Estimates, from a fitted model

Re: ML-estimated E_g of AgBr0.06I0.94
It's 2.98 eV. Re: ML-estimated a lattice parameter of cubic Au2MoSi (Fm-3m)
It's 6.39 angstroms. Re: ML-estimated E_g of Tb4GaBiS9
It's 2.02 eV. Re: ML-estimated E_g of SrLu2NiO5
It's 2.69 eV. Re: ML-estimated E_g of CaSn2S2N2
It's 2.17 eV. Re: ML-estimated melting point of ClBr
It's 210 K. Re: ML-estimated melting point of Cs4SnI6
It's 1000 K. Re: ML-estimated formation enthalpy of Ru2Ta
It's 0.06 eV/atom.